Machine-learning estimates, not calculations

1. Fd-3m Fe3O4(100) on P-1 Nb2Se9(001): ML-estimated r2SCAN+rVV10 (remark: this method failed a lab check: work of separation) interfacial work of separation 0.8 J m⁻²
2. I4/mcm Ta5Ge3(110) on Fd-3m YRh2(110): ML-estimated r2SCAN+rVV10 interfacial work of separation 4.8 J m⁻²
3. berlinite-structured AlPO4(10−12) covered by CuPd(110): ML-estimated r2SCAN+rVV10 (remark: this method failed a lab check: a work of adhesion's change between two substrates) interfacial work of separation 0.6 J m⁻²
4. Fd-3m YIr2(100) on Fm-3m InTe(110): ML-estimated r2SCAN+rVV10 interfacial work of separation 2 J m⁻²
5. Fm-3m Pb(100) on Pm-3n Nb3Sn(100): ML-estimated r2SCAN+rVV10 interfacial work of separation 2.1 J m⁻²
6. I4/m Nb5Te4(100) on Fm-3m Pt(111): ML-estimated r2SCAN+rVV10 interfacial work of separation 2.2 J m⁻²
7. rutile-structured MgF2(110) covered by Pd(111): ML-estimated r2SCAN+rVV10 (remark: this method failed a lab check: a work of adhesion's change between two substrates) interfacial work of separation 0.6 J m⁻²
8. P6/mmm YGa2(11-20) on P-62m CaAgAs(10-10): ML-estimated r2SCAN+rVV10 (remark: this method failed a lab check: work of separation) interfacial work of separation 2.3 J m⁻²
9. Au(111) on IrSi(011) (MnP structure): ML-estimated r2SCAN+rVV10 (remark: this method has passed no lab check, and failed one on pairs that react) interfacial work of separation 2.4 J m⁻²
10. P42/mnm MoO2(100) on P21/m Ir4Si5(100): ML-estimated r2SCAN+rVV10 interfacial work of separation 1.5 J m⁻²
11. P63/mmc Ta4AlC3(0001) on Pa-3 CuS2(110): ML-estimated r2SCAN+rVV10 interfacial work of separation 4.3 J m⁻²
12. Im-3m Nb(110) on I-42m Ag2ZnSnS4(001): ML-estimated r2SCAN+rVV10 (remark: this method failed a lab check: work of separation) interfacial work of separation 2.8 J m⁻²
13. P63/mmc Mg(10-10) on Fm-3m Cu(111): ML-estimated r2SCAN+rVV10 interfacial work of separation 2.3 J m⁻²
14. Pm-3m Ti3InN(110) on F-43m BN(110): ML-estimated r2SCAN+rVV10 (remark: this method failed a lab check: work of separation) interfacial work of separation 2.6 J m⁻²
15. Fm-3m NaCl(110) on R3m RbIO3(11-20): ML-estimated r2SCAN+rVV10 interfacial work of separation 0.4 J m⁻²
16. P4/mmm TiAl(101) on Im-3m Li(110): ML-estimated r2SCAN+rVV10 interfacial work of separation 1.8 J m⁻²
17. Pm-3m Cu3Au(110) on Fd-3m LaRu2(100): ML-estimated r2SCAN+rVV10 interfacial work of separation 3.1 J m⁻²
18. I4/mcm Nb5Ge3(110) on Cmcm NiB(010): ML-estimated r2SCAN+rVV10 interfacial work of separation 3.4 J m⁻²
19. P6/mmm ZrB2(0001) on Im-3m Fe(111): ML-estimated r2SCAN+rVV10 interfacial work of separation 4.5 J m⁻²
20. Fd-3m LaRh2(100) on P-421m BaSe3(001): ML-estimated r2SCAN+rVV10 (remark: this method failed a lab check: work of separation) interfacial work of separation 2.9 J m⁻²
21. Pm-3m PdCu3(100) on P-3m1 Ge2Sb2Te5(0001): ML-estimated r2SCAN+rVV10 (remark: this method failed a lab check: work of separation) interfacial work of separation 1.3 J m⁻²
22. Fd-3m LaPt2(100) on P63/mmc Pt2Si3(10-10): ML-estimated r2SCAN+rVV10 interfacial work of separation 2.7 J m⁻²
23. P-4m2 InGaSb2(100) [zincblende (110)] on F-43m CdTe(110): ML-estimated r2SCAN+rVV10 interfacial work of separation 0.9 J m⁻²
24. wurtzite-structured GaN(10−10) covered by CuAu(101): ML-estimated r2SCAN+rVV10 (remark: this method failed its lab check) interfacial work of separation 1.6 J m⁻²